Neural-network predictions for known or invented materials

[ML-r2SCAN] Lu3FeCo2Ge3 (Pc): largest spin moment within a sphere = 2.51 μB